Estimates, from a fitted model

Yes — the room-temperature ML-estimated ionization energy of Ba1.6Sn0.4N2 is 1.59 eV. Yes — the room-temperature ML-estimated ionization energy of AuAsS3 is 5.74 eV.